At the ML-r²SCAN level, Sr₂₃GeN₁₆(0 1 1) in P1, triclinic shows a γ_surf of 0.7 J/m².